# Approximate values from a learned model for known or invented materials

Q: What does ML-r2SCAN with HSE06 band edges give for a Cu-on-Ga substitution in MoGaScO₆ [P-31c] (at the allowed chemical potentials that minimize its formation energy) (remark: further charges may be stable)?
A: The formation energy ΔEf with the Fermi level at the center of the bandgap is 0.85 eV.

Task: estimate the ML-r2SCAN result for CuPd₆V₂ [Fmmm].
Answer: B0 176 GPa